# Neural-network predictions for real and hypothetical materials (not calculations)

At the ML model of a learned potential level, a-Ga-As-Ge (34 at.% As and 25 at.% Ge, balance Ga) shows a density of 4.86 g/cm³.

At the ML model of a learned potential level, amorphous magnesium silicon aluminum oxide (Si/(Mg+Si+Al) = 0.4, Al/(Mg+Si+Al) = 0.19) shows a density of 2.65 g/cm³.

According to an ML model of a learned potential, amorphous Si81Ti19 oxynitride with 34% N has a density of 2.77 g/cm³.

According to an ML model of a learned potential, a-Te-Sb-As-S-Si (19 at.% Sb, 10 at.% As, 10 at.% S and 9 at.% Si, balance Te) has a density of 5.08 g/cm³.

According to an ML model of a learned potential, a-S-As-Sn (21 at.% As and 13 at.% Sn, balance S) has a density of 3.09 g/cm³.

According to an ML model of a learned potential, amorphous aluminum tantalum magnesium silicon oxide (Ta/(Al+Ta+Mg+Si) = 0.26, Mg/(Al+Ta+Mg+Si) = 0.2, Si/(Al+Ta+Mg+Si) = 0.08) has a density of 4.58 g/cm³.

At the ML model of a learned potential level, amorphous As97Y3 oxide shows a density of 3.57 g/cm³.

At the ML model of a learned potential level, amorphous Si60Mg40 oxynitride with 17% N shows a density of 2.65 g/cm³.

According to an ML model of a learned potential, amorphous Al53La29Si10Sc8 oxide has a density of 4.12 g/cm³.

According to an ML model of a learned potential, a-Se-Al (46 at.% Al, balance Se) has a density of 3.57 g/cm³.

At the ML model of a learned potential level, amorphous silicon titanium scandium oxide (Si0.82Ti0.14Sc0.04O1.98) shows a density of 2.30 g/cm³.

According to an ML model of a learned potential, amorphous Sb38Y29Mg25La8 oxide has a density of 4.74 g/cm³.

According to an ML model of a learned potential, amorphous Ga44Si6Te33Se17 has a density of 4.76 g/cm³.

According to an ML model of a learned potential, amorphous Sb17Ge13S62Se8 has a density of 3.31 g/cm³.

According to an ML model of a learned potential, amorphous yttrium silicon magnesium lanthanum oxide (Si/(Y+Si+Mg+La) = 0.22, Mg/(Y+Si+Mg+La) = 0.15, La/(Y+Si+Mg+La) = 0.13) has a density of 4.61 g/cm³.

According to an ML model of a learned potential, amorphous Al55Ga45 oxynitride with 39% N has a density of 3.66 g/cm³.

According to an ML model of a learned potential, amorphous La48Al42Si10 oxide has a density of 4.70 g/cm³.

At the ML model of a learned potential level, a-Se-Ge-Sb-As (26 at.% Ge, 6 at.% Sb and 5 at.% As, balance Se) shows a density of 4.24 g/cm³.

According to an ML model of a learned potential, amorphous titanium tantalum silicon oxide (Ta/(Ti+Ta+Si) = 0.27, Si/(Ti+Ta+Si) = 0.23) has a density of 4.51 g/cm³.

At the ML model of a learned potential level, a-Se-Te-Ga-Sb (22 at.% Te, 9 at.% Ga and 7 at.% Sb, balance Se) shows a density of 4.88 g/cm³.

At the ML model of a learned potential level, a-NbSiON (24.3 at.% Nb, 7.7 at.% Si, 51.7 at.% O and 16.3 at.% N) shows a density of 4.42 g/cm³.

According to an ML model of a learned potential, amorphous Si68Y32 oxynitride with 40% N has a density of 3.62 g/cm³.

At the ML model of a learned potential level, a-SiLaON (22.6 at.% Si, 16.4 at.% La, 43.3 at.% O and 17.7 at.% N) shows a density of 4.51 g/cm³.

According to an ML model of a learned potential, a-As-S-Si (36 at.% S and 11 at.% Si, balance As) has a density of 3.20 g/cm³.